Rough figures, taken from calculations and perturbed at random.

Going by approximate r2SCAN meta-GGA, the partition energy (inside Si0.75Ge0.25 less inside Si) for substitutional N on Ge or Si sites at the Si0.75Ge0.25/Si(110) interface (2D concentration of 1.19×10¹⁴ atoms per cm²) (remark: another sort of site lies lower; the alloy is an ordered stand-in) should be about -0.2 eV.
The hole barrier from the first layer into the second for In0.625Ga0.375As0.625P0.375/In0.75Ga0.25As0.875P0.125 on InP(001), according to approximate HSE06 + SOC, is -0.25 eV.
The predicted lowest energy found relative to the nearest pair (charge -2, 3.64 Å apart) for Be on Al's site next to C on N's site in wurtzite AlN (P63mc), using approximate r2SCAN meta-GGA, is about -0.2 eV.
The approximate HSE06 hybrid DFT prediction for the transition level below conduction band (0/-1) of Ca on Ga's site next to Li on Ga's site in β-Ga2O3 (C2/m) is 2.62 eV.
Estimated binding energy (positive if they attract) (between neutral defects) for substitutional Si on the Zr site adjacent to a Zr-site vacancy (SiZr–VZr) in monoclinic zirconia (remark: the host may rearrange around Si_Zr–v_Zr(0); the host may rearrange around v_Zr(0); v_Zr can rearrange into a lower defect) (approximate HSE06 hybrid DFT): about 1.2 eV.
Approximate HSE06 hybrid DFT | B on Ge's site next to a vacancy of Ge in zinc-blende SiGe (F-43m, an ordered alloy) (remark: B_Ge–v_Ge(0) can rearrange into a lower defect; v_Ge(0) can rearrange into a lower defect) | binding energy (positive if they attract) (between neutral defects) | about 0.4 eV
With the approximate r²SCAN with HSE06 band edges functional, the hole barrier for crystalline Nb3MoC4 on amorphous ZrO2 with 4.5 O/nm² between them (remark: a learned potential made the glass; doubtful) works out to about 4.1 eV.
The approximate r2SCAN meta-GGA functional places the activation energy of diffusion for diffusion of the Pd(Ir)-V(Ir) complex in iridium at about 3.90 eV.
Density functional theory with approximate r2SCAN meta-GGA puts the migration barrier (in all three dimensions) for C hopping between interstitial positions in platinum at 1.0 eV.
The short answer is that the approximate r2SCAN meta-GGA vacancy formation energy for Cr migration by the vacancy mechanism in Mo (Im-3m, bcc, on Mo's site, paired with a vacancy of Mo) is about 3.5 eV.
The segregation energy (from the interior of Si0.75Ge0.25) that approximate r2SCAN meta-GGA assigns to N_Ge or N_Si at the interface between Si and the Si0.75Ge0.25(001) substrate (2D concentration of 1.66×10¹⁴ atoms per cm²) (remark: another sort of site lies lower; the alloy is an ordered stand-in; a nearly equal site gives another shift) is -0.02 eV.
System: the amorphous Al2O3–crystalline HfC interface, interfacial oxygen 2 nm⁻² (remark: a learned potential made the glass); functional: approximate r2SCAN meta-GGA; unrelaxed work of separation: about 2.79 J/m².
